Estimates for ideal, clean interfaces

With ML-estimated r2SCAN+rVV10, we obtain for the monoclinic Pt3Si(10-1)/cubic Ag(111) interface a work of separation of 2.31 J/m².